# Approximate values from a learned model for possibly hypothetical materials (not simulated directly)

ML-r2SCAN meta-GGA gives the yttrium tin arsenide Y7SnAs2 (I4/mmm) a C13 of 40 GPa.

ML-r2SCAN meta-GGA predicts that Yb2Al4AgPd (Cmcm) has a C13 of 51 GPa.

ML-r2SCAN meta-GGA gives the Mg-Ru-Ir-Ga compound MgRuIr2Ga4 (R-3m) a C13 of 109 GPa.

ML-r²SCAN+rVV10 gives the lanthanum platinum selenide La6Pt3Se2 (R-3m) a C13 of 39 GPa.

ML-r2SCAN meta-GGA gives the Ti-V-Ga-Sn compound Ti3V3GaSn (R3) a C13 of 76 GPa.

ML-r2SCAN meta-GGA gives Ti5GaGe6 (Cmmm) a C13 of 82 GPa.

ML-r2SCAN meta-GGA gives the hafnium manganese gallium silicide Hf2Mn39GaSi10 (P2_1/m) a C13 of 36 GPa.

ML-r2SCAN meta-GGA predicts that the cobalt nickel platinum nitride Co3NiPt3N (Pmmn) has a C13 of 164 GPa.

ML-r2SCAN meta-GGA predicts that La2Pt2GeSb (P-6m2) has a C13 of 63 GPa.

ML-r2SCAN meta-GGA predicts that CsLiThF6 (P-3) has a C13 of 27 GPa.

ML-r2SCAN meta-GGA predicts that the yttrium cobalt germanide YCo2Ge2 (I4/mmm) has a C13 of 82 GPa.

ML-r2SCAN meta-GGA gives Sr2Sn (Pnma) a C13 of 14 GPa.

ML-r2SCAN meta-GGA predicts that the La-Mo-Mn compound LaMo3Mn8 (Cm) has a C13 of 39 GPa.

ML-r²SCAN+rVV10 predicts that Ba5SnS27O3 (P21/m) has a C13 of 16 GPa.

ML-r²SCAN+U predicts that NiCr2Ti3(PO4)6 (P1) has a C13 of 95 GPa.

ML-r2SCAN meta-GGA gives the lanthanum chromium arsenide LaCrAs (P-62m) a C13 of 50 GPa.